# Neural-network predictions for real and hypothetical materials (not simulated directly)

ML-r²SCAN+rVV10 with HSE06 band edges run on Al(110) [Fm-3m]/CuAlS2(101) [I-42d] (remark: this method failed a lab check) finished: barrier height Φ_Bn = 1.62 eV
ML-r2SCAN meta-GGA run on Ag3Sc2NpS6 (C2/m) finished: predicted E_g = 1.06 eV
ML-r2SCAN meta-GGA run on Ga2GeS4 (Pnma) finished: static k value = 13.5
ML-r²SCAN+rVV10 run on Br4H18N6O8RbRu (R-3) finished: formation enthalpy = -0.63 eV/atom
ML-HSE06+SOC run on CdSeTe (81.25% Te)/CdMgTe (31.25% Cd) on CdTe(001) (remark: this method failed a lab check) finished: electron barrier from the first layer into the second layer = 0.84 eV
ML-HSE06+SOC run on Al0.875Ga0.125As0.875P0.125/AlP on GaAs(001) (remark: this method failed a lab check) finished: hole barrier from the first layer into the second layer = 0.37 eV
ML-r²SCAN+rVV10 run on BaTi2H12C2O10 (R32) finished: predicted E_g = 3.61 eV
ML-r²SCAN+rVV10 run on Cd2InLiS4 (Cm) finished: predicted E_g = 1.60 eV
ML-r²SCAN+rVV10 run on Cd4OSSeTe (P1) finished: bulk elastic modulus = 58 GPa
ML-r²SCAN with HSE06 band edges run on RhSn on SiGe(110) (remark: this method failed a lab check) finished: barrier height Φ_Bn = 0.77 eV
ML-r2SCAN meta-GGA run on Sn3Au7 (C2/m) finished: formation enthalpy = 0.01 eV/atom
ML-r²SCAN on a learned potential's paths run on NbO6SrV (P-1), Nb_i migration, ion charge: 1, path: the easiest finished: migration barrier = 1.29 eV
ML-r2SCAN meta-GGA run on K2LiSe4Ta (Fddd) finished: mean linear CTE at 300 K = 28.5 10⁻⁶/K
ML-r2SCAN meta-GGA run on AuBa4Zn (P4/mmm) finished: bare plasma frequency ω_pl = 2.94 eV
ML-r²SCAN+rVV10 with HSE06 band edges run on CuInS2(110) [I-42d] grown on BaTiO3(010) [Amm2] finished: hole barrier from the film into the substrate = 2.51 eV
ML-r²SCAN with HSE06's shift run on Mg0.69La0.2Zr0.11O1.05N0.1 glass (remark: a learned potential made the glass; this method failed a lab check) finished: predicted Tauc gap = 4.02 eV
ML-r²SCAN with HSE06 band edges run on interface between Mo3Ga and InAlP2(001) (remark: this method failed a lab check) finished: barrier height Φ_Bn = 1.03 eV
ML-r2SCAN meta-GGA run on La3Co3Cu (Cmcm) finished: formation enthalpy = 0.02 eV/atom
ML-r²SCAN with HSE06 band edges run on interface between Rh2P and 4H-SiC(0001) (remark: this method failed a lab check) finished: barrier height Φ_Bn = 1.34 eV
ML-r²SCAN+rVV10 run on In2O3–SnO2–Ga2O3 glass (53.6 mol% In2O3, 40 mol% SnO2, 6.4 mol% Ga2O3) (remark: a learned potential made the glass) finished: ΔE_f = -1.79 eV/atom
ML-r2SCAN meta-GGA run on Ce2Ge3InNa3S11(21-34) slab (R-3m) finished: E_surf = 0.40 J m-2
an ML model of a dielectric-dependent hybrid+SOC run on La0.5Bi0.5Sc0.5Y0.5O3/PbHfO3 on KNbO3(001) (remark: this method failed a lab check) finished: electron barrier from the first layer into the second layer = -1.03 eV
ML-HSE06 hybrid DFT run on layered lithium niobite, H interstitial (remark: further charges may be stable) finished: acceptor ionization energy (−1/0) = 1.96 eV
ML-r2SCAN meta-GGA run on C2Li4MnSi (P-3m1) finished: bulk elastic modulus = 66 GPa
ML-r2SCAN meta-GGA run on interface between RuAl and c-BN(110) finished: interface energy E_int = 3.82 J m-2
ML-r²SCAN+rVV10 run on Pd5SbY5 (P3m1) finished: predicted E_g = 0.00 eV
an ML model of the study of a defect (r²SCAN+rVV10, against HSE06's band edges) run on CsMgAuS2 (Cmme), interstitial H (remark: further charges may be stable) finished: E_f(defect) at E_F = (E_V + E_C)/2 for the most favorable chemical potentials = 1.98 eV
an ML model of a dielectric-dependent hybrid+SOC run on LaAl0.75Lu0.25O3/KTa0.5Nb0.5O3 on KTa0.5Sb0.5O3(001) (remark: this method failed a lab check) finished: electron barrier from the first layer into the second layer = -2.91 eV
ML-r2SCAN meta-GGA run on B2PuRh3 (P6/mmm) finished: G = 117 GPa
ML-r2SCAN meta-GGA run on Sr2LaSbO6 (Fm-3m) finished: formation enthalpy = -2.77 eV/atom
ML-r²SCAN+rVV10 with HSE06 band edges run on HfTe2/PtS2 monolayer (remark: this method failed a lab check) finished: barrier height Φ_Bn = 0.68 eV
ML-r²SCAN+rVV10 run on Na2OPbS2 (P-4), neutral Na vacancy, in the sodium-rich limit finished: E_f = 3.66 eV